Crystal; Method; Remark; Electron barrier from the first layer into the second [eV]
Si0.28125Ge0.71875/Si0.96875Ge0.03125 on Si(110); ML-HSE06 with spin–orbit coupling; this method failed a lab check; -0.11
In0.0625Al0.875Ga0.0625N/Mg0.25Cd0.0625Zn0.6875O heterostructure, (0001) orientation, at the in-plane lattice constant of Cd0.1875Zn0.8125O; ML-HSE06 with spin–orbit coupling; this method failed a lab check; -1.00